Predictions of a model fitted to DFT for known or invented materials

cubic LiBr (110) covered by orthorhombic Sr₂Si (001)
functional: ML-r2SCAN+rVV10 with HSE06 band edges
valence offset (film less substrate): 4.2 eV

scheelite-type SrZnF₄ (001) covered by rhombohedral MgPdF₆ (0001)
functional: ML-r2SCAN+rVV10 with HSE06 band edges
valence offset (film less substrate): -0.7 eV

orthorhombic RbO (001) covered by pyrochlore Gd₂Ti₂O₇ (110)
functional: ML-r2SCAN+rVV10 with HSE06 band edges
remark: 4f levels left out
valence offset (film less substrate): -3.1 eV

Fddd RuAl2(101) on P21 Te2O5(001)
functional: ML-r2SCAN+rVV10 with HSE06 band edges
valence offset (film less substrate): 3.0 eV

tetragonal Ba₄As₂O (001) covered by cubic InAs (110)
functional: ML-r2SCAN+rVV10 with HSE06 band edges
valence offset (film less substrate): -0.2 eV

cubic NaF (100) covered by fergusonite GdNbO₄ (110)
functional: ML-r2SCAN+rVV10 with HSE06 band edges
remark: 4f levels left out
valence offset (film less substrate): 2.7 eV

tetragonal PtS (110) covered by rhombohedral Sb₂Te₃ (0001), fit 3
functional: ML-r2SCAN+rVV10 with HSE06 band edges
valence offset (film less substrate): 0.4 eV

Sr₃MoO₆ (010) (P2₁/c) covered by trigonal Si₃N₄ (101̄0)
functional: ML-r2SCAN+rVV10 with HSE06 band edges
valence offset (film less substrate): 1.7 eV

hexagonal InGaO₃ (101̄2) covered by tetragonal CdZnTe₂ (100) [zincblende (110)], fit 3
functional: ML-r2SCAN+rVV10 with HSE06 band edges
valence offset (film less substrate): 3.1 eV

Pca21 HfO2(110) on P21/c SrBiO3(010)
functional: ML-r2SCAN+rVV10 with HSE06 band edges
valence offset (film less substrate): -1.9 eV

cubic Mg₂Sn (110) covered by cubic BaO (100)
functional: ML-r2SCAN+rVV10 with HSE06 band edges
valence offset (film less substrate): -3.0 eV

R-3m NaScO2(10-14) on Fd-3m C(110)
functional: ML-r2SCAN+rVV10 with HSE06 band edges
valence offset (film less substrate): -1.0 eV

α-CdP₂ (100) covered by rhombohedral Sr₂NI (101̄1)
functional: ML-r2SCAN+rVV10 with HSE06 band edges
valence offset (film less substrate): -0.2 eV

orthorhombic CaSc₂O₄ (001) covered by rhombohedral GeSb₂Te₄ (0001)
functional: ML-r2SCAN+rVV10 with HSE06 band edges
valence offset (film less substrate): 2.1 eV

orthorhombic Ag₂BaSnS₄ (100) covered by rhombohedral Sb₂Te₃ (0001)
functional: ML-r2SCAN+rVV10 with HSE06 band edges
valence offset (film less substrate): 0.3 eV

trigonal ZrS₂ (0001) covered by β-NaN₃ (011̄2)
functional: ML-r2SCAN+rVV10 with HSE06 band edges
valence offset (film less substrate): 0.6 eV

2H-AgAlO₂ (101̄0) covered by monoclinic SrBi₂O₄ (100)
functional: ML-r2SCAN+rVV10 with HSE06 band edges
valence offset (film less substrate): 0.5 eV

monoclinic Zn₂V₂O₇ (110) covered by rhombohedral Sb₂TeSe₂ (0001)
functional: ML-r2SCAN+rVV10 with HSE06 band edges
valence offset (film less substrate): 2.9 eV

I41/amd TiO2(101) on F-43m SiC(110)
functional: ML-r2SCAN+rVV10 with HSE06 band edges
valence offset (film less substrate): -2.1 eV

antiperovskite Na₃OCl (110) covered by cubic Ge (111)
functional: ML-r2SCAN+rVV10 with HSE06 band edges
valence offset (film less substrate): 1.7 eV

Amm2 BaTiO3(100) on P-4m2 InGaAs2(100) [zincblende (110)]
functional: ML-r2SCAN+rVV10 with HSE06 band edges
valence offset (film less substrate): -2.7 eV

rhombohedral InSe (0001) covered by CaFe2O4-type SrY₂O₄ (100)
functional: ML-r2SCAN+rVV10 with HSE06 band edges
valence offset (film less substrate): 0.3 eV

Pm-3m SrZrO3(100) on P63mc ZnO(0001)A
functional: ML-r2SCAN+rVV10 with HSE06 band edges
valence offset (film less substrate): 0.1 eV

SiO₂ (100) (P4₁2₁2) covered by tetragonal Ba₂OTe (001), fit 3
functional: ML-r2SCAN+rVV10 with HSE06 band edges
valence offset (film less substrate): 3.4 eV

trigonal HfS₂ (0001) covered by trigonal MgBe₂N₂ (0001)
functional: ML-r2SCAN+rVV10 with HSE06 band edges
valence offset (film less substrate): 1.0 eV

P-4m2 AlInP2(100) [zincblende (110)] on Fd-3m Ge(111), fit 3
functional: ML-r2SCAN+rVV10 with HSE06 band edges
valence offset (film less substrate): -1.2 eV

rhombohedral Bi₂Se₃ (0001) covered by hexagonal MoSe₂ (0001)
functional: ML-r2SCAN+rVV10 with HSE06 band edges
valence offset (film less substrate): 0.4 eV

tetragonal LuPO₄ (110) covered by hexagonal MoS₂ (0001)
functional: ML-r2SCAN+rVV10 with HSE06 band edges
valence offset (film less substrate): 3.4 eV

rhombohedral GeSb₂Te₄ (0001) covered by tetragonal KN₃ (001)
functional: ML-r2SCAN+rVV10 with HSE06 band edges
valence offset (film less substrate): -2.1 eV

orthorhombic InS (010) covered by cubic BAs (110)
functional: ML-r2SCAN+rVV10 with HSE06 band edges
valence offset (film less substrate): 0.8 eV

tetragonal BaTiO₃ (110) covered by monoclinic Cu₂GeS₃ (010)
functional: ML-r2SCAN+rVV10 with HSE06 band edges
valence offset (film less substrate): 2.8 eV

trigonal GeS₂ (011̄1) covered by cubic CsAu (110)
functional: ML-r2SCAN+rVV10 with HSE06 band edges
valence offset (film less substrate): 2.1 eV